Surrogate-model predictions

{"compound": "cubic MgAg(111) grown on tetragonal SmSF(001)", "method": "ML-r2SCAN+rVV10", "remark": "this method failed a lab check: work of separation", "ideal work of separation (W_sep) [J/m^2]": 1.12}
{"compound": "Pt3Sn(111) on HfO2(001) (baddeleyite structure)", "method": "ML-r2SCAN+rVV10", "remark": "this method failed a lab check: a work of adhesion's change between two substrates", "separation work [J/m^2]": 1.11}
{"compound": "bcc Mo(110) grown on monoclinic VS4(11-1)", "method": "ML-r2SCAN+rVV10", "remark": "this method failed a lab check: work of separation", "ideal work of separation (W_sep) [J/m^2]": 3.13}
{"compound": "orthorhombic YGe3(001) grown on monoclinic In6S7(101)", "method": "ML-r2SCAN+rVV10", "remark": "this method failed a lab check: work of separation", "ideal work of separation (W_sep) [J/m^2]": 0.87}
{"compound": "fcc Co(111) grown on orthorhombic BaPdS2(110)", "method": "ML-r2SCAN+rVV10", "remark": "this method failed a lab check: work of separation", "ideal work of separation (W_sep) [J/m^2]": 1.65}
{"compound": "Fm-3m Co2MnGe(100) on I4/mmm Sr2TiO4(001)", "method": "ML-r2SCAN+rVV10", "remark": "this method failed a lab check: work of separation", "ideal work of separation (W_sep) [J/m^2]": 1.98}
{"compound": "rutile CoF2(100) grown on orthorhombic LaFeO3(100)", "method": "ML-r2SCAN+rVV10", "ideal work of separation (W_sep) [J/m^2]": 1.68}
{"compound": "cubic TiCoSb(100) grown on tetragonal AlInP2(100) [zincblende (110)]", "method": "ML-r2SCAN+rVV10", "ideal work of separation (W_sep) [J/m^2]": 1.61}